Neural-network predictions for possibly hypothetical materials (not calculations):

[ML-r2SCAN] In2Ga17 (R-3m, No. 166): plasmonic quality factor −ε_1/ε_2 at 633 nm = 2.11